Output of a DFT surrogate for materials that may not exist (not simulated directly).

Formula; Space group; Theory; Highest figure of merit for piezoelectric energy harvesting [GPa]
Bi4V2O11; Cm; ML-r²SCAN; 4.7